ML estimates for materials that may not exist (not calculations):

ML-r²SCAN+rVV10 shifted to the HSE06 gap run on CsKF₂ (R3̄m) finished: α at 589 nm (direct transitions only) = 0.0 per μm
ML-DFT-r2SCAN run on CuCr4VSe8 (F-43m) finished: phonon cut-off frequency ν_max = 297 cm^-1
ML-r²SCAN+U run on Na₃Cu₃MnO₈ (R3̄m) finished: ΔE to next CB (same spin) = 0.11 eV
ML-r²SCAN+rVV10 run on rhombohedral RbErO₂(0001) grown on rhombohedral LiRhO₂(101̄4) finished: minimum distance across the interface d_min = 3.12 Å
ML-DFT-r2SCAN run on Y₃BiOF₁₀ (Pm), T/K = 300 finished: 50% quantile of the κL-weighted phonon frequency distribution = 47.8 cm^-1
ML-DFT-r2SCAN run on Co₃RhO (P3̄m1) finished: shear wave velocity = 2.74 km s⁻¹
ML-DFT-r2SCAN run on Zr3Mn4Si4 (P-3c1) finished: net spin moment = 0.001 Bohr magnetons per atom
ML-DFT-r2SCAN run on RhRuAuZn (Pmmm) finished: ħω_p,min = 3.69 eV
ML-DFT-r2SCAN run on Nb₂ZnFeCuNi₇ (Pmmm) finished: plasmonic figure of merit −ε′/ε″ at 633 nm = 0.06
ML-r²SCAN+U and HSE06 run on MgMn₂Si₄O₁₂ (P1̄) finished: n = 1.76
ML-DFT-r2SCAN run on Y3Zn2NbO8 (R-3m) finished: C44 = 52.6 GPa
ML-DFT-r2SCAN run on Mg₃B₂N₄ (P2₁/m), T/K = 300 finished: τ_median of heat-conducting phonons = 4.7 ps
ML-HSEsol run on ZrNb₂O₇ (C2/c) finished: ρ_calc = 5.34 g/cm3
ML-DFT-r2SCAN run on VMg₄Cu₃ (Pmmm) finished: total magnon bandwidth W_mag = 205 meV
ML-DFT-r2SCAN run on Na3BaGe3 (C2/m) finished: binding energy per atom relative to free atoms (SOC included) = 2.69 eV/atom
ML-DFT-r2SCAN run on La₃PtO₇ (Cmcm) finished: C13 = 95 GPa